All results below come from a machine-learned surrogate that estimates what the named method would give; none is a calculation or measurement. Some random noise has been added.

For reference, the estimated r2SCAN relaxed separation energy per unit area for Cr (110) on VC (001) (rock salt structure) with 5.2 atoms/nm² of carbon where the two meet (remark: not checked against measurements) is about 2.6 J m⁻².
The estimated r2SCAN+rVV10 functional places the relaxed interfacial work of separation for Sb (0001) in contact with Al2O3 (0001) (corundum structure) across an interface containing nitrogen impurities at 8.0e14 cm⁻² (remark: this method failed a lab check: a work of adhesion's change between two substrates) at 0.7 J m⁻².
If estimated r2SCAN+rVV10 is used for the Sb (0001)/GaN (11-20) (wurtzite structure) interface with 9.7 atoms/nm² of fluorine (remark: this method failed its lab check), the resulting relaxed work of separation (cost per unit area of detaching the film, with the impurity on the more favourable face) is about 0.9 J m⁻².
Checked the estimated r2SCAN+rVV10 relaxed work of separation (impurity left on the energetically preferred surface) for Fe (110) on NaCl (110) (rock salt structure) with a sheet density of 3.0e14 hydrogen atoms per cm² where the two meet (remark: this method failed a lab check: a work of adhesion's change between two substrates) and got 0.5 J m⁻².
For the interface between Ir (111) and OsB2 (210) (ruthenium diboride structure) containing 0.58 ML of carbon (remark: not checked against measurements), the estimated r2SCAN work of separation after relaxation is 2.4 J m⁻².
The value we adopt for the estimated r2SCAN+rVV10 relaxed work of separation (impurity left on the energetically preferred surface) of Au (001) on CoSi (110) (FeSi structure) with fluorine at a dose of 1.1e15 cm^-2 where the two meet (remark: this method has passed no lab check, and failed one on pairs that react) is 0.30 J m⁻².
If you need the impurity-modified work of separation for Al2O3 (11-20) (corundum structure) coated with Pd (001), with oxygen impurities at 7.0e14 cm⁻² at the boundary (remark: not checked against measurements), estimated r2SCAN gives 1.51 J m⁻².
This section concerns Mo-terminated Mo2B (001) (CuAl2 structure) covered first with 8.2 magnesium atoms per square nanometre and then with TiN (001) (remark: not checked against measurements), whose relaxed interfacial work of separation in estimated r2SCAN is 1.34 J m⁻².
System: V (110) on TeO2 (101) (paratellurite structure) with carbon at a dose of 1.0e15 cm^-2 trapped beneath the film (remark: not checked against measurements); functional: estimated r2SCAN; relaxed separation energy per unit area: 0.9 J m⁻².
With estimated r2SCAN, the relaxed work of separation (cost per unit area of detaching the film, with the impurity on the more favourable face) for Cd (0001)/ZrO2 (101) (tetragonal zirconia structure) with nitrogen impurities at 9.9e14 cm⁻² between film and substrate (remark: not checked against measurements) is about 0.0 J m⁻².
System: ZrO2 (-111) (baddeleyite structure) covered first with titanium at an areal density of 12.8 nm^-2 and then with Pb (111) (remark: not checked against measurements); functional: estimated r2SCAN; relaxed work of separation: 1.84 J m⁻².
This section concerns Cr (110)/VC (001) (rock salt structure) with a sheet density of 1.2e15 carbon atoms per cm² between film and substrate (remark: this method has passed no lab check, and failed one on pairs that react), whose relaxed interfacial work of separation in estimated r2SCAN+rVV10 is about 1.8 J m⁻².
Checked the estimated r2SCAN relaxed work of separation (cost per unit area of detaching the film, with the impurity on the more favourable face) for K (110) deposited over 6.7e14 atoms/cm² of fluorine on B-terminated Ta2B (001) (CuAl2 structure) (remark: not checked against measurements) and got 0.2 J m⁻².
Estimated r2SCAN+rVV10 puts the relaxed work of separation (cost per unit area of detaching the film, with the impurity on the more favourable face) for Mo (110) on NbC (001) (rock salt structure) with carbon at 5.0 atoms per nm² trapped beneath the film (remark: this method has passed no lab check, and failed one on pairs that react) at 2.95 J m⁻².
For In (101) bonded to N-terminated TaN (0001) (tungsten carbide structure) with 4.5 atoms of chlorine per square nanometre in between (remark: not checked against measurements), the estimated r2SCAN relaxed work of adhesion is about 1.2 J m⁻².
Note on the TiAl (101)/HfO2 (110) (polar orthorhombic hafnia structure) interface after the addition of carbon at 0.60 monolayer coverage (remark: this method failed a lab check: a work of adhesion's change between two substrates): interfacial work of separation with estimated r2SCAN+rVV10 is 2.2 J m⁻².
The relaxed separation work (lower of the values for leaving the impurity on the film or on the substrate) obtained with estimated r2SCAN+rVV10 for the interface between Pd (111) and Nb2O5 (111) (B-type pentoxide structure) containing magnesium at an areal density of 5.0 nm^-2 (remark: this method failed a lab check: a work of adhesion's change between two substrates) is 2.18 J m⁻².
